In place of calculations or measurements, all entries below give a machine-learned model's estimate of what the named method would yield. Some random noise has been added.

Note that the estimated HSE06 hybrid DFT binding energy (positive if they attract) (between neutral defects) for a complex of Ag at the Ge position and vanadium in an interstitial position in zinc-blende Si₀.₅Ge₀.₅ (an ordered alloy) is 1.8 eV.
Our estimated r²SCAN+rVV10 estimate of the film-substrate work of separation (including relaxation, with the impurity remaining on the surface where it is more stable) for Pd(001) bonded to B-terminated CuAl2-structured Mo₂B(001) with 8.2 atoms of boron per square nanometre in between (remark: this method has passed no lab check, and failed one on pairs that react) is 3.1 J/m^2.
For reference, the estimated r2SCAN meta-GGA relaxed adhesion energy (work per area to split the interface, minimized over which surface keeps the impurity) for the Sb(0001)/cubic perovskite-structured KMgF₃(110) interface after the addition of oxygen at 3.8 atoms per nm² (remark: not checked against measurements) is 0.4 J/m^2.
With estimated r2SCAN meta-GGA, the segregation energy (negative when the best interface site is more stable than a site inside the semiconductor) for the C_Ge substitutional defect at an interface site in the Ca₅Si₃/Ge(111) stack (remark: an idealized interface) is -0.61 eV.
With estimated r2SCAN meta-GGA, the impurity-modified work of separation for the interface between Bi(0001) and B-terminated CuAl2-structured W₂B(001) containing sulfur at a coverage of 2.43 ML (remark: not checked against measurements) is about 0.2 J/m^2.
Note on Sr at the Si position paired with W at the Si position in zinc-blende SiGe (F-43m, no. 216, an ordered alloy): binding energy (energy cost of separating the pair) for neutral pair from neutral constituents with estimated HSE06 hybrid DFT is 0.65 eV.
Note on the Rh(111)/rhombohedral perovskite-structured LaAlO₃(10-10) boundary decorated with carbon impurities at 7.1e14 cm⁻² (remark: not checked against measurements): work of separation with estimated r2SCAN meta-GGA is about 0.8 J/m^2.
[estimated HSE06 hybrid DFT] The binding energy (positive if they attract) (between neutral defects) for the Na_N-Pd_i complex in sinoite (N2OSi2) is 4.5 eV.
The estimated r²SCAN+rVV10 functional places the relaxed adhesion energy (work per area to split the interface, minimized over which surface keeps the impurity) for a layer of In(101) on a substrate of B-terminated aluminium diboride-structured VB₂(0001) with chlorine impurities at 5.8e14 cm⁻² sandwiched between them (remark: this method has passed no lab check, and failed one on pairs that react) at 1.51 J/m^2.
System: Cr(110) on Si₃N₄(10-10) (β-silicon nitride type) with 7.3 boron atoms per square nanometre where the two meet (remark: this method failed its lab check); functional: estimated r²SCAN+rVV10; relaxed separation work: 2.70 J/m^2.
We report the estimated HSE06 hybrid DFT defect-defect binding energy for the 1NN complex of silicon on the Se sublattice with one indium atom in place of a host W atom in 1L WSe₂ (remark: all defects neutral) as about 0.6 eV.
The predicted pairing energy for neutral defects (positive if bound) for the strontium-tin pair (SrGe–SnSi) in zincblende SiGe (F-43m, an ordered alloy), using estimated HSE06 hybrid DFT, is 0.6 eV.
The work of adhesion (energy per area to part the interface into relaxed surfaces, leaving the impurity where the energy is lower) obtained with estimated r2SCAN meta-GGA for an interface holding hydrogen at 8.0 atoms per nm² between Os(0001) and wurtzite-structured ZnO(10-10) (remark: not checked against measurements) is 0.9 J/m^2.
In the case of the CuZn(110)/rock salt-structured MgO(110) boundary decorated with 6.7e14 atoms/cm² of oxygen (remark: not checked against measurements), the work of separation (relaxed, with the impurity staying on whichever surface gives the lower energy) from estimated r2SCAN meta-GGA is 2.44 J/m^2.
For the bismuth–hafnium complex (Bi_Si–Hf_Ge) in zincblende Si0.5Ge0.5 (ordered alloy phase), estimated HSE06 hybrid DFT gives the pair binding energy (positive if bound) for neutral pair from neutral constituents as 1.69 eV.
Estimated HSE06 hybrid DFT predicts the binding energy (positive if they attract) (between neutral defects) for a pair made of the sodium interstitial and the titanium interstitial (Na(i)–Ti(i)) in zinc-blende CdTe (F-43m) to be 0.87 eV.
The estimated HSE06 hybrid DFT binding energy of the complex (> 0 is attractive) for neutral pair from neutral constituents for a vacancy of C next to Te on C's site in 3C-SiC (F-43m) is about 2.7 eV.
